# Values estimated by a neural network for real and hypothetical materials (not first-principles results)

* rhombohedral CrBiV3Te8 [R3m]: ML-r²SCAN+rVV10 (remark: probably metallic, and in good metals electrons carry most of the heat) minimum lattice contribution to the thermal conductivity 0.392 W/mK